Estimates, from a fitted model

# ML-estimated bulk modulus [GPa]; ML-estimated volume per atom [Å³ per atom]; ML-estimated linear thermal expansion coefficient [10⁻⁶/K]
Fe<sub>7</sub>YO<sub>12</sub> 200, 10.4, 9.4
Cr<sub>4</sub>Sb<sub>5</sub> 78, 21, 11.9
MgTa<sub>2</sub>Pb<sub>3</sub>O<sub>9</sub> 110, 13.4, 7.2
K<sub>2</sub>Zn<sub>2</sub>FeSbF<sub>13</sub> 46, 14.1, 19.1
Au<sub>2</sub>Se (Pn-3m, no. 224) 51, 23, 9.5
CeIn<sub>5</sub>Ge 60, 25, 18.3
Al2.01SiO5FH0.43 160, 9.4, 7.2
Co<sub>2.3</sub>O<sub>0.7</sub>C 210, 9.3, 11.1
Nd<sub>4</sub>Mg<sub>2</sub>Ta<sub>2</sub>O<sub>13</sub> 150, 12.5, 8.7
Ba<sub>2</sub>Ge<sub>0.64</sub>Sn<sub>0.36</sub>S<sub>3</sub>F<sub>2</sub> 41, 23, 15.4
YbLi<sub>2</sub>Bi<sub>2</sub> (P-3m1, no. 164) 36, 25, 21.8
Ta<sub>2</sub>SnC 200, 15.4, 8.0
Li<sub>4</sub>Hf<sub>2</sub>Nb<sub>2</sub>C<sub>3</sub>O<sub>17</sub> 78, 11.1, 12.2
P<sub>2</sub>TeBr 22, 28, 19.2
NaAl 32, 23, 32.8
In<sub>3</sub>CrO<sub>6</sub> 190, 11.8, 8.9
RhHO<sub>2</sub> 180, 8.5, 8.7
MoNiC<sub>2</sub> 270, 9.5, 7.1
Mg3Bi0.4975Sb1.4925Te0.0094Se0.0006 41, 27, 21.3
PdCa<sub>0.43</sub>Sr<sub>0.57</sub>O<sub>2</sub> 120, 13.4, 10.9
Er<sub>7</sub>Zr<sub>2</sub>Au<sub>2</sub> 65, 26, 11.3
titanium diphosphide (TiP<sub>2</sub>) 150, 14.4, 10.3
Ca<sub>2</sub>ReNiS<sub>6</sub> 67, 19.2, 13.9
EuMn<sub>0.06</sub>B<sub>0.32</sub>Pd<sub>2.94</sub> 130, 16.9, 14.0